Rough figures, taken from calculations and perturbed at random

Task: estimate the approximate DFT-HSE06 result for the lithium–nitrogen complex (Li_Zn–N_O) in InGaZnO4 (P2/m) (ordered alloy structure).
Answer: E_bind for (Li_Zn-N_O)′ formed from Li_Zn′ + N_O^{×} (isolated defects minus complex) 0.04 eV

Task: estimate the approximate DFT-HSE06 result for the iron–lithium complex (Fe_Ga–Li_i) in GaN.
Answer: E_bind for (Fe_Ga-Li_i)^{•} formed from Fe_Ga^{×} + Li_i^{•} (isolated defects minus complex) 0.51 eV

Q: What does approximate DFT-HSE06 give for the tin–fluorine complex (Sn_Ge–F_i) in Ge?
A: The E_bind for neutral pair from neutral constituents (isolated defects minus complex) is -0.03 eV.

Q: What does approximate DFT-HSE06 give for the boron–fluorine complex (B_Si–F_i) in zincblende Si0.5Ge0.5 (ordered alloy structure) (remark: B_Si–F_i(0) can rearrange into a lower defect; B_Si–F_i can rearrange into a lower defect; B_Si(-1) can rearrange into a lower defect; F_i can rearrange into a lower defect)?
A: The E_bind for neutral pair from neutral constituents (isolated defects minus complex) is 0.94 eV.

Task: estimate the approximate DFT-HSE06 result for the carbon–hydrogen complex (C_Si–H_i) in α-quartz SiO2 (P3221).
Answer: E_bind for (C_Si-H_i)^{•} formed from C_Si^{×} + H_i^{•} (isolated defects minus complex) 1.22 eV

Task: estimate the approximate DFT-HSE06 result for the arsenic–chlorine complex (As_Si–Cl_C) in 4H-SiC (P63mc).
Answer: E_bind for neutral pair from neutral constituents (isolated defects minus complex) 1.33 eV

Task: estimate the approximate DFT-HSE06 result for the carbon–silicon complex (C_O–Si_Hf) in ordered Hf0.5Zr0.5O2 (Pc) (ordered alloy structure) (remark: the host may rearrange around C_O–Si_Hf(+6); C_O–Si_Hf(+6) may not be converged; the host may rearrange around C_O(+6); C_O(+6) may not be converged).
Answer: E_bind for (C_O-Si_Hf)^{••••••} formed from C_O^{••••••} + Si_Hf^{×} (isolated defects minus complex) 2.53 eV

Task: estimate the approximate DFT-HSE06 result for Re on W's site next to interstitial H in 2H-WSe2 (P63/mmc) (remark: the donor level of Re_W is probably too deep).
Answer: E_bind for (Re_W-H_i)^{•} formed from Re_W^{×} + H_i^{•} (isolated defects minus complex) 0.27 eV

Q: What does approximate DFT-HSE06 give for the boron–boron complex (B_Si–B_Si) in Si?
A: The E_bind for (B_Si-B_Si)^{×} formed from B_Si′ + B_Si′ + 2 h⁺ (isolated defects minus complex) is -0.44 eV.

Task: estimate the approximate DFT-HSE06 result for the calcium–fluorine complex (Ca_La–F_O) in rhombohedral LaAlO3.
Answer: E_bind for (Ca_La-F_O)^{×} formed from Ca_La′ + F_O^{•} (isolated defects minus complex) 0.19 eV

Task: estimate the approximate DFT-HSE06 result for the nitrogen–nitrogen complex (N_O–N_O) in sapphire (Al2O3).
Answer: E_bind for neutral pair from neutral constituents (isolated defects minus complex) 1.45 eV

Q: What does approximate DFT-HSE06 give for the titanium–vacancy complex (Ti_Hf–V_O) in monoclinic HfO2 (P21/c)?
A: The E_bind for neutral pair from neutral constituents (isolated defects minus complex) is 0.82 eV.